Approximate values: calculated results with some random noise added.

The table lists the approximate r2SCAN+rVV10 with HSE06 band edges hole barrier from the bottom layer into the top layer for the 2D heterostructure ZrSeS/HfS₃ (remark: this method failed a lab check: barrier for holes) as about 0.24 eV.
Density functional theory with approximate r2SCAN+rVV10 with HSE06 band edges puts the hole barrier from the bottom layer into the top layer for the 2D heterostructure In2Se3-oct/Cu₂WS₄ (remark: this method failed a lab check: barrier for holes) at about 0.77 eV.
Density functional theory with approximate r2SCAN+rVV10 with HSE06 band edges puts the hole barrier from the bottom layer into the top layer for the 2D heterostructure InSe/MoO₃ (remark: unreliable, as it has next to no gap; this method failed a lab check: barrier for holes) at about -2.17 eV.
The approximate r2SCAN+rVV10 with HSE06 band edges result for the hole barrier from the bottom layer into the top layer of the 2D heterostructure PtSeS/WS₂ (remark: this method failed a lab check: barrier for holes) is 1.18 eV.
The approximate r2SCAN+rVV10 with HSE06 band edges data give the hole barrier from the bottom layer into the top layer for the 2D heterostructure InOCl/HfS₂ (remark: this method failed a lab check: barrier for holes) as 1.7 eV.
